Estimates, from a fitted model

Table. ML-estimated fundamental band gap [eV].
CoFe(PS3)2 (C2/m, no. 12): 1.40
Hg3N2: 0.90
Li3AlAs2: 1.87
BaEuAg2P2: 0.86
CsEuTiO4: 3.48
Na2Sb8Pd7I6: 0.98
Cs9Sm3PdCl20: 2.70
PbMo0.72Te0.28O4: 3.34